Calculated results with some random noise added

Task: estimate the approximate HSE result for C incorporated on the O sublattice adjacent to Zr incorporated on the Si sublattice in low quartz (SiO2) (remark: C_O–Zr_Si(+2) may not be converged).
Answer: complex binding energy (energy released on pairing) for (C(O)–Zr(Si))^{••} formed from C(O)^{••} + Zr(Si)^{×} 1.01 eV